Estimated by a model fitted to DFT

[estimated HSE06] zinc-blende ZnS (F-43m), C on S's site next to Ti on Zn's site: binding energy (positive if they attract) (C_S(-2) + Ti_Zn(+1) → C_S–Ti_Zn(-1)) = 1.6 eV
[ML-estimated HSE06] 2H-aluminum nitride, Ca-Ta pair (Ca_Al–Ta_Al): binding energy (positive if they attract) (Ca_Al(0) + Ta_Al(+2) → Ca_Al–Ta_Al(+2)) = 0.37 eV